SnAgRb in I4/mmm, tetragonal | ML-r2SCAN | K0 19.3 GPa
TaCrB3 in Cmcm | ML-r2SCAN | K0 270 GPa
Sc5Sb3N in P63/mcm, hexagonal | ML-r2SCAN | K0 91 GPa
lutetium tungstate in P-421m, tetragonal | ML-r2SCAN | K0 68 GPa